Estimates, from a fitted model

Columns: ML-estimated band gap [electron volts]; ML-estimated shear modulus [GPa]; ML-estimated enthalpy of formation [eV atom⁻¹]; ML-estimated hardness [GPa]
BiGa2ErO6 = 3.00, 55, -2.3, 7.3
HgS0.9Te0.1 = 0.87, 15, -0.23, 0.59
AlNaS2 = 4.34, 15, -1.5, 1.6
FeCaI4 = 3.32, 8, -1.1, 0.9
Al5Zn4RbS12 = 3.73, 23, -1.3, 3.3
CsBa0.4Ca1.6Nb3O10 = 3.48, 53, -3.0, 6.2
NdLa0.12Al0.88O3 (R-3c) = 5.71, 110, -3.7, 13
SrSeO = 1.94, 27, -2.0, 3.5